Estimated by a model fitted to DFT

V8N(100) (P4_2/mnm)/Cu2O(110) (Pn-3m) / estimated r2SCAN+rVV10 (remark: this method failed a lab check: work of separation) / separation work 4.11 J/m2
Fm-3m LaMg3(110) on Pm-3n Nb3Ge(110) / estimated r2SCAN+rVV10 / separation work 2.83 J/m2